Task: estimate the ML-r²SCAN+rVV10 result for ZrSe2Br2 (No. 12).
Answer: effective mass of electrons 1.26 mₑ

Task: estimate the ML-r²SCAN+rVV10 result for C5H16NO5P (No. 2).
Answer: effective mass of electrons 1.00 mₑ

Task: estimate the ML-r²SCAN+U+rVV10 result for C10H26Cu3N4O20 (No. 2).
Answer: effective mass of electrons 25.4 mₑ

Q: What does ML-HSE06 with spin-orbit coupling where it matters, over all directions give for Sc3Ga13Si2N18 (No. 2)?
A: The effective mass of electrons is 0.49 mₑ.

Task: estimate the ML-r²SCAN+U result for K3Tl3NiF8 (No. 166).
Answer: effective mass of electrons 0.78 mₑ

Task: estimate the ML-r²SCAN+rVV10 result for Bi2Te2ICl (No. 25).
Answer: effective mass of electrons 0.221 mₑ

Task: estimate the ML-r2SCAN result for Na2SrGeS4 (No. 161).
Answer: effective mass of electrons 0.73 mₑ

Q: What does ML-r²SCAN+rVV10 give for C4H14Cl4Se2Pd (No. 14)?
A: The effective mass of electrons is 2.66 mₑ.

Task: estimate the ML-r²SCAN+rVV10 result for CsKNa3Br5 (No. 166).
Answer: effective mass of electrons 0.37 mₑ

Q: What does ML-r²SCAN+rVV10 give for C14H14Nb2N2ScO8S4 (No. 2)?
A: The effective mass of electrons is 10.0 mₑ.

Q: What does ML-r²SCAN+rVV10 give for NaPuCl6 (C2/m)?
A: The effective mass of electrons is 11.6 mₑ.

Task: estimate the ML-r²SCAN+rVV10 result for Ga7P7H3Cl3 (No. 12).
Answer: effective mass of electrons 0.44 mₑ

Task: estimate the ML-r²SCAN+U+rVV10 result for K2SnS6 (No. 12).
Answer: effective mass of electrons 0.80 mₑ

Q: What does ML-r2SCAN give for Ca7HgO8 (No. 225)?
A: The effective mass of electrons is 0.45 mₑ.

Task: estimate the ML-r2SCAN result for SrPt(PO4)2 (C2/m).
Answer: effective mass of electrons 1.92 mₑ

Task: estimate the ML-r2SCAN result for Sr3K2Fe2O5Se2 (I4/mmm).
Answer: effective mass of electrons 29 mₑ

Q: What does ML-r2SCAN give for Rb2TcH9 (No. 189)?
A: The effective mass of electrons is 3.4 mₑ.

Task: estimate the ML-r2SCAN result for Li4PtCO6 (No. 12).
Answer: effective mass of electrons 1.61 mₑ

Q: What does ML-r2SCAN give for NpNb3Ga3F22 (No. 9)?
A: The effective mass of electrons is 32 mₑ.

Task: estimate the ML-r²SCAN+rVV10 result for Sc2Pb2SeO9 (P21/c).
Answer: effective mass of electrons 0.98 mₑ

Task: estimate the ML-r2SCAN result for LiAg2CuI6 (No. 1).
Answer: effective mass of electrons 1.57 mₑ

Q: What does ML-r²SCAN+rVV10 give for C8Li7NdO9 (No. 2)?
A: The effective mass of electrons is 4.1 mₑ.

Task: estimate the ML-r2SCAN result for Na2InGaF6 (No. 146).
Answer: effective mass of electrons 0.91 mₑ

Task: estimate the ML-r²SCAN+rVV10 result for RhTe6Br3 (No. 167).
Answer: effective mass of electrons 0.53 mₑ

Q: What does ML-r²SCAN+rVV10 give for C4H6HgN8 (I4/mmm)?
A: The effective mass of electrons is 1.57 mₑ.

Task: estimate the ML-r²SCAN+rVV10 result for Si15H11FN2O3Cl (No. 2).
Answer: effective mass of electrons 1.96 mₑ

Q: What does ML-r²SCAN+rVV10 give for C13H9CoTcO5 (Imma)?
A: The effective mass of electrons is 10.2 mₑ.

Q: What does ML-HSE06 with spin-orbit coupling where it matters, over all directions give for NaCdBS3 (No. 9)?
A: The effective mass of electrons is 0.82 mₑ.

Task: estimate the ML-r2SCAN result for Sc3Ga5O12 (Ia-3d).
Answer: effective mass of electrons 0.96 mₑ

Task: estimate the ML-r2SCAN result for SrZrTeO6 (No. 15).
Answer: effective mass of electrons 0.83 mₑ

Q: What does ML-r2SCAN give for LiCaPO4 (P21)?
A: The effective mass of electrons is 0.57 mₑ.

Q: What does ML-r²SCAN+rVV10 give for ScAs3Se6 (No. 11)?
A: The effective mass of electrons is 0.38 mₑ.